Surrogate-model predictions for known or invented materials (not first-principles results):

Calculations on a PrSnZn$_{2}$(112) slab (P4/mmm, tetragonal) with ML-RPBE yield a RPBE-calculated carbon adsorption energy ΔE_C* of 3.18 eV.
Calculations on a NbSb$_{2}$Zn(110) slab (Fm$\bar{3}$m, cubic) with ML-RPBE yield an OH adsorption energy using the revised PBE functional of Hammer, Hansen and Nørskov of -0.61 eV.
With an ML model of the study of adsorption in HSE06+D4 (starting from r2SCAN's structures), we obtain for a Sc$_{4}$Se$_{12}$Sr$_{3}$Y$_{2}$(21$\bar{3}$1) slab (P$\bar{6}$m2, hexagonal) a HSE06-D4 E$_{ad}$ of H of 0.06 eV.
With ML-RPBE, we obtain for a Ge$_{3}$SnV$_{12}$(001) slab (Pmmm, orthorhombic) a RPBE-calculated chlorine adsorption energy ΔE_Cl* of -2.27 eV.
With ML-DFT-r2SCAN, we obtain for a N$_{2}$W$_{3}$(001) slab (Immm, orthorhombic) an O adsorption energy (r2SCAN) of -0.79 eV.
With an ML model of the study of adsorption in HSE06+D4 (starting from r2SCAN's structures), we obtain for a C$_{21}$Pd$_{12}$Si$_{2}$Ti$_{28}$(0001) slab (P$\bar{3}$, trigonal) a HSE06-D4 E$_{ad}$ of H of -0.54 eV.
Calculations on a Ni$_{2}$O(211) slab (I4/mcm, tetragonal) with ML-DFT-r2SCAN yield a DFT-r2SCAN H$_{2}$O adsorption energy of -0.73 eV.
With an ML model of the study of adsorption in HSE06+D4 (starting from r2SCAN's structures), we obtain for a CLa$_{6}$Se$_{5}$(100) slab (C2/m, monoclinic) an E$_{ads}$ of CO (HSE06+D4) of -1.61 eV.